Machine-learning estimates, not calculations

[ML-r2SCAN] SiC (space group F-43m), 0 state of Zr_int, 3C: migration barrier = 1.75 eV
[estimated HSE06] monoclinic HfO2, complex of substitutional Ta on the Hf sublattice and a Cu_i interstitial: complex binding energy for total charge +2 = -0.05 eV
[ML-HSE06] rutile GeO2, F on O's site next to interstitial Li (remark: shallow levels aren't counted): +2/0 thermodynamic level (from VBM) = 3.65 eV
[surrogate HSE06] bulk hexagonal BN, Nb_B-O_N pair: pair binding energy (Nb_B(+2) + O_N(+1) → Nb_B–O_N(+3)) = -1.58 eV
[estimated HSE06] zinc-blende SiGe, beryllium atom at an interstitial site paired with a nitrogen interstitial, an ordered alloy: binding energy of the complex formed via Be_i(0) + N_i(-1) → Be_i–N_i(-1) = 1.03 eV
[ML-predicted HSE06] β-Ga2O3, complex of a Ga atom occupying an O site and a Cr_i interstitial: binding energy (positive if they attract) (Ga_O(+1) + Cr_i(+2) → Ga_O–Cr_i(+3)) = 0.29 eV
[ML-predicted HSE06] zinc-blende AlAs (space group F-43m), Sn atom occupying an Al site beside a Cl atom occupying an As site: binding energy for Cl_As(0) + Sn_Al(+1) → Cl_As–Sn_Al(+1) = 0.75 eV
[ML-predicted r2SCAN] TiSi2 (space group Fddd), O_Si + V_Si complex, C54: energy barrier for diffusion (excluding formation) = 1.06 eV